{"compound": "tetragonal Hg2ZrSe4", "space_group": "#82", "method": "ML-r2SCAN+rVV10", "estimated direct band gap deformation potential ∂Eg,dir/∂ln V [eV]": -0.2}